Task: estimate the ML-r2SCAN result for amorphous Si₀.₅₆La₀.₃₂Y₀.₁₂O₁.₆₂₄N₀.₁₀₄ (remark: a learned potential made the glass).
Answer: estimated bandgap energy with band tails included 4.03 eV

Task: estimate the ML model of a learned potential result for amorphous Ga₁₀As₅Se₆₇S₁₈.
Answer: mass density (ρ) 3.87 g/cm³

Task: estimate the ML-r2SCAN on a learned potential's paths result for Li diffusion via vacancies in Li₆Si₂O₇ [P4̄2₁m, No. 113] (ion charge: 2, path: the easiest).
Answer: activation energy for migration 0.46 eV

Task: estimate the ML-r2SCAN result for Ca₃Y₂Hf₅O₁₆ [P3m1, No. 156].
Answer: mean κ_lat at 300 K with no phonon–isotope scattering (r2SCAN phonon BTE) 2.47 W/m·K

Task: estimate the ML-r2SCAN+D4 result for AuGeAs [Fdd2, No. 43].
Answer: formation energy per atom -0.05 eV atom⁻¹

Task: estimate the ML-r2SCAN+U result for SrCa₇Mn₅Co₃O₂₃ [P1, No. 1].
Answer: intraband plasma frequency 1.45 eV

Q: What does ML-r2SCAN give for Ra₂SrPb₆O₁₁(100) [P2₁, No. 4]?
A: The surface formation energy is 0.43 J/m².

Q: What does ML-r2SCAN+U give for SrCo₂Sn₄PbO₁₂ [P1̄, No. 2] (at 300 K)?
A: The κL (isotopically pure) is 2.24 W/m·K.

Q: What does ML-r2SCAN give for Hf₃IrAl₃Si₂ [P6̄2m, No. 189]?
A: The intraband plasma frequency is 3.21 eV.

Q: What does ML-optB86b-vdW give for Sr₂CoPdO₅ [Cmc2₁, No. 36]?
A: The estimated energy gap is 0.00 eV.

Task: estimate the ML-r2SCAN+U and HSE06 result for MgBe₁₁CrRuO₁₅ [P1̄, No. 2].
Answer: static dielectric constant κ 8.6

Q: What does ML-r2SCAN+rVV10 give for amorphous (SiO₂)₀.₇₉₅(Na₂O)₀.₁₃₃(K₂O)₀.₀₇₂ (remark: a learned potential made the glass)?
A: The mass density (ρ) is 2.27 g/cm³.

Q: What does ML-r2SCAN+rVV10 with HSE06 band edges give for Im-3m Ta(110) on Cmc21 BaMgF4(010), fit 2 (remark: this method failed a lab check)?
A: The n-type Schottky barrier is 2.21 eV.

Q: What does ML-r2SCAN give for kesterite Ag₂ZnSiS₄?
A: The shear modulus is 18.8 GPa.

Q: What does ML-r2SCAN give for Au₂ZnSb(201̄) [C2/m, No. 12]?
A: The surface formation energy is 0.51 J/m².

Task: estimate the ML-r2SCAN+rVV10 result for amorphous Ti₇Te₈₀S₁₃ (remark: a learned potential made the glass).
Answer: Young's modulus of elasticity 20.1 GPa

Task: estimate the ML-r2SCAN result for the ZrNi₂Ga/diamond(110) interface.
Answer: γ_int 3.68 J/m²

Q: What does ML-r2SCAN give for RbMgScF₆(301) [Imma, No. 74] (from the bulk band edges)?
A: The ionization energy is 9.12 eV.

Task: estimate the ML-r2SCAN with hybrid band edges result for a GaN channel with an Y₀.₆In₀.₄O₁.₂₉N₀.₁₄ dielectric (remark: a learned potential made the glass; this method failed a lab check).
Answer: conduction band offset (barrier for electrons) -0.23 eV

Q: What does ML-r2SCAN give for the neutral v(Ba) defect in Ba₂Ag₃Ga [Imm2, No. 44] (Ba-rich)?
A: The E_form is 2.32 eV.

Task: estimate the ML-r2SCAN result for TlCuZrS₃ [P2₁/m, No. 11] (temperature: 300).
Answer: mean κ_lat at 300 K with no phonon–isotope scattering (r2SCAN phonon BTE) 1.10 W/m·K

Q: What does an ML model of a dielectric-dependent hybrid with spin–orbit coupling give for the interface of β-In₀.₂₅Ga₁.₇₅O₃ with β-Al₀.₇₅Ga₁.₂₅O₃ (substrate: β-Al₀.₅Ga₁.₅O₃(001)) (remark: this method failed a lab check)?
A: The conduction band discontinuity ΔEc (positive if higher in the second layer) is 0.86 eV.

Task: estimate the ML-r2SCAN result for Sc₈Co₁₁Ge₂Ir [Pmmm, No. 47].
Answer: bulk modulus 131 GPa

Task: estimate the ML model of a dielectric-dependent hybrid with spin–orbit coupling result for the interface of PbTiO₃ with LaGa₀.₅In₀.₅O₃ (substrate: Sr₀.₅Pb₀.₅SnO₃(001)) (remark: this method failed a lab check).
Answer: conduction band discontinuity ΔEc (positive if higher in the second layer) 1.75 eV